Estimates from a network trained on simulations (not first-principles results):

formula; symmetry; functional; remark; result
Na2MgS2; Ibam, No. 72; ML-HSE06 with spin-orbit coupling where it matters, averaged at 300 K, over all directions; -; HSE06 mean hole effective mass mh* 1.80 m0
KVTeO5; P21/c; ML-r2SCANh; without LO-TO splitting; ω_max(Γ) 971 1/cm
CaSnS2; Pmc21, No. 26; ML-DFT-r2SCAN; -; static relative permittivity 39.7
SrTb2Te4; Pnma, No. 62; ML-DFT-r2SCAN; without LO-TO splitting; ω_max(Γ) 168 1/cm